Estimated by a model fitted to DFT

At the ML-r2SCAN meta-GGA level, vacancy-assisted diffusion of substitutional As on Si sites in SiC [P6_3mc] (4H, q = +2) shows a migration barrier of 5.77 eV. At the surrogate HSE06 hybrid DFT level, interstitial Ti (Ti_{i}) diffusion in ZrO2 [P4_2/nmc] (tetragonal, q = +2) shows a migration barrier of 2.13 eV.